Surrogate-model predictions

Compound	Functional	Work of separation [J/m²]
SnSe2(0001) covered by ZnGeN2(100)	ML-r2SCAN+rVV10	0.6